These calculated values have been blurred a little, so none is exact

Crystal, Symmetry, System, Method, Remark, Result
diamond-cubic Ge, Fd-3m, Sn on Ge's site next to interstitial F, approximate HSE06, -, binding energy E_b (isolated defects minus complex) for Sn_Ge (q = 0) + Fᵢ (q = +1) ⇌ (Sn_Ge-Fᵢ) (q = +1) 0.03 eV
4H-SiC, P63mc, Ga on Si's site next to O on C's site, approximate HSE06, -, binding energy E_b (isolated defects minus complex) for neutral defects 3.62 eV
monoclinic HfO₂, P2₁/c, Si-for-Hf substitution paired with a La-for-Hf substitution, approximate HSE06, some electrons of La_Hf–Si_Hf(-3) may be the host's own; some electrons of Si_Hf(-2) may be the host's own, binding energy E_b (isolated defects minus complex) for La_Hf (q = -1) + Si_Hf (q = -2) ⇌ (La_Hf-Si_Hf) (q = -3) -0.07 eV
zinc-blende GaAs, F-43m, S-for-As substitution paired with As on the Ga site, approximate HSE06, -, binding energy E_b (isolated defects minus complex) for neutral defects 1.05 eV
alpha-quartz GeO₂, P3₁21, Si-for-Ge substitution paired with a P-for-Ge substitution, approximate HSE06, -, binding energy E_b (isolated defects minus complex) for neutral defects -0.27 eV
HfZrO4, Pc, "Mg on Hf's site next to N on O's site, an ordered alloy", approximate HSE06, -, transition level (1−/3−) above E_v 1.94 eV
monoclinic Ga₂O₃, -, Zr-for-Ga substitution paired with a Fe-for-Ga substitution, approximate HSE06, -, binding energy E_b (isolated defects minus complex) for Fe_Ga (q = 0) + Zr_Ga (q = +1) ⇌ (Fe_Ga-Zr_Ga) (q = +1) 0.34 eV
bulk 2H-WSe₂, P6₃/mmc, "diffusion of interstitial Ru, q = 0, unpaired electrons: 2", approximate r2SCAN, -, ΔE_m for migration in the (0 0 1) plane 0.68 eV
C, Fd-3m, Be on C's site next to P on C's site, approximate HSE06, -, donor level (1+/0) below E_c 3.89 eV
wurtzite AlN, P63mc, Ga on Al's site next to a vacancy of N, approximate HSE06, -, binding energy E_b (isolated defects minus complex) for E_F = E_v + E_g/2 0.44 eV
baddeleyite (ZrO₂), -, O vacancy paired with a F-for-O substitution, approximate HSE06, at or just beyond a band edge in HSE06, double acceptor level (1−/2−) above E_v 4.66 eV
diamond cubic Si, Fd-3m, Sn on Si's site next to interstitial Cr, approximate HSE06, -, "binding energy E_b (isolated defects minus complex) for p-type limit, E_F = E_v -0.02 eV"
quartz (SiO₂), P3₂21, K in an interstitial position paired with a Ge-for-Si substitution, approximate HSE06, -, binding energy E_b (isolated defects minus complex) for neutral defects 1.69 eV
InGaZnO4, P2/m, "Si on Ga's site next to interstitial O, an ordered alloy", approximate HSE06, -, double donor level (2+/1+) above E_v 0.41 eV
bixbyite In₂O₃, -, C-for-O substitution, approximate HSE06, at or just beyond a band edge in HSE06, transition level (2+/1−) above E_v 2.64 eV
alpha-Al₂O₃, R-3c, Al vacancy paired with a Hf-for-Al substitution, approximate HSE06, v_Al can rearrange into a lower defect, binding energy E_b (isolated defects minus complex) for Hf_Al (q = +1) + V_Al (q = 0) ⇌ (Hf_Al-V_Al) (q = +1) 0.51 eV